Calculated results with some random noise added

ferroelectric orthorhombic HfO2, Mg-for-Hf substitution adjacent to a La-for-Hf substitution
functional: approximate HSE06
complex binding energy (EF at midgap, energy cost of separating the pair): -0.43 eV

3C-SiC (F-43m), B-for-Si substitution adjacent to a B-for-C substitution
functional: approximate HSE06
complex binding energy ((B_C-B_Si)²⁻ from B_C⁻ + B_Si⁻, energy cost of separating the pair): -0.38 eV

monoclinic ZrO2 (P21/c), Sr-for-Zr substitution adjacent to an Al-for-Zr substitution
functional: approximate HSE06
complex binding energy (EF at the CBM, energy cost of separating the pair): 0.61 eV

Sc2O3 (scandium oxide) (Ia-3), Sn diffusing interstitially, bixbyite, q=+4
functional: approximate HSE06
migration barrier in all three dimensions: 2.63 eV